Neural-network predictions for materials that may not exist (not calculations)

crystal & space group & functional & shear modulus [GPa] \\
\hline
tetragonal HfMgSb$_{2}$ & I$\bar{4}$2d, No. 122 & ML-DFT-r2SCAN & 10.2 \\
Hf3ScAl2N2 & P3m1 & ML-DFT-r2SCAN & 112 \\